Machine-learning estimates, not calculations

* I-42d ZnSnP2(100) on I-4 Cu2ZnSnS4(100): ML-estimated r²SCAN+rVV10 work of separation 2 J/m²
* SiO2(100) (P41212) with an antifluorite K2Te(110) overlayer: ML-estimated r²SCAN+rVV10 work of separation 1.4 J/m²
* γ-AgI(110) with a perovskite Ti3AlN(110) overlayer: ML-estimated r²SCAN+rVV10 (remark: this method failed a lab check: work of separation) work of separation 1.9 J/m²
* P4/mbm Nb3B2(100) on Fm-3m Ca(110): ML-estimated r²SCAN+rVV10 work of separation 2.3 J/m²
* I-42d SiO2(001) on R3m InSe(0001): ML-estimated r²SCAN+rVV10 work of separation 0.6 J/m²
* Fm-3m ScS(100) on Pm-3m MgAg(100): ML-estimated r²SCAN+rVV10 work of separation 1 J/m²
* Im-3m Nb(110) on Pnma Sb2Se3(101): ML-estimated r²SCAN+rVV10 (remark: this method failed a lab check: work of separation) work of separation 2.9 J/m²
* tetragonal LaOCl(001) with a cubic CaS(100) overlayer: ML-estimated r²SCAN+rVV10 work of separation 0.7 J/m²
* cubic BeS(111)B with a cubic CaF2(111) overlayer: ML-estimated r²SCAN+rVV10 work of separation 1 J/m²
* cubic AlP(110) with a tetragonal Ti2N(210) overlayer: ML-estimated r²SCAN+rVV10 (remark: this method failed a lab check: work of separation) work of separation 2.5 J/m²
* Ru(0001)/CoSi(001): ML-estimated r²SCAN+rVV10 (remark: this method has passed no lab check, and failed one on pairs that react) work of separation 4.4 J/m²
* trigonal BeF2(10-10) with a rhombohedral Ga2O3(10-11) overlayer: ML-estimated r²SCAN+rVV10 work of separation 1.4 J/m²
* cubic SnTe(110) with a hexagonal LaCu2(10-10) overlayer: ML-estimated r²SCAN+rVV10 (remark: this method failed a lab check: work of separation) work of separation 1.4 J/m²
* tetragonal CuMnAs(001) with a rhombohedral NiS(11-20) overlayer: ML-estimated r²SCAN+rVV10 work of separation 2.2 J/m²
* trigonal SnS2(0001) with a TiSi2(010) (Fddd) overlayer: ML-estimated r²SCAN+rVV10 (remark: this method failed a lab check: work of separation) work of separation 1.7 J/m²
* Im-3m Ta(110) on Cmcm ZrSi(001): ML-estimated r²SCAN+rVV10 work of separation 3.6 J/m²
* NaTl-type LiGa(111) with a cubic TiRu(110) overlayer: ML-estimated r²SCAN+rVV10 work of separation 2.6 J/m²
* D03 Fe3Si(111) with a MAX-phase Ti2AlN(0001) overlayer: ML-estimated r²SCAN+rVV10 work of separation 4.2 J/m²
* monoclinic NbSe3(10-1) with a cubic TaN(100) overlayer: ML-estimated r²SCAN+rVV10 work of separation 1.1 J/m²
* hexagonal Pd2Si(10-10) with an α2-Ti3Al(10-10) overlayer: ML-estimated r²SCAN+rVV10 work of separation 3.9 J/m²
* tetragonal FeNi(101) with a hexagonal LaGa2(0001) overlayer: ML-estimated r²SCAN+rVV10 work of separation 3.4 J/m²
* orthorhombic ScSi(001) with a cubic PrB6(111) overlayer: ML-estimated r²SCAN+rVV10 work of separation 1.8 J/m²
* TiAl(101)/Nb2O5(110): ML-estimated r²SCAN+rVV10 (remark: this method failed a lab check: a work of adhesion's change between two substrates) work of separation 2.2 J/m²
* V(110)/Sr-terminated SrZrO3(101): ML-estimated r²SCAN+rVV10 (remark: this method failed a lab check: a work of adhesion's change between two substrates) work of separation 1.7 J/m²
* P42/mnm TaO2(100) on I4/mmm In(101): ML-estimated r²SCAN+rVV10 work of separation 0.4 J/m²
* face-centered cubic Ag(110) with a hcp Os(10-11) overlayer: ML-estimated r²SCAN+rVV10 work of separation 3.1 J/m²
* hexagonal Co(10-10) with a hexagonal LiPd(10-11) overlayer: ML-estimated r²SCAN+rVV10 work of separation 2.8 J/m²
* orthorhombic Ag2SiO3(010) with a tetragonal TaO2(110) overlayer: ML-estimated r²SCAN+rVV10 (remark: this method failed a lab check: work of separation) work of separation 1.7 J/m²
* Ca(001)/Co-terminated CoSi(111): ML-estimated r²SCAN+rVV10 (remark: this method has passed no lab check, and failed one on pairs that react) work of separation 2.4 J/m²
* trigonal SiO2(01-11) with a tetragonal Nb3Si2(110) overlayer: ML-estimated r²SCAN+rVV10 (remark: this method failed a lab check: work of separation) work of separation 2.1 J/m²
* orthorhombic Ag2SO4(011) with a hexagonal Hf(0001) overlayer: ML-estimated r²SCAN+rVV10 (remark: this method failed a lab check: work of separation) work of separation 2.9 J/m²
* Fddd TiGe2(010) on C2/m ZnV2O6(10-1): ML-estimated r²SCAN+rVV10 (remark: this method failed a lab check: work of separation) work of separation 1.1 J/m²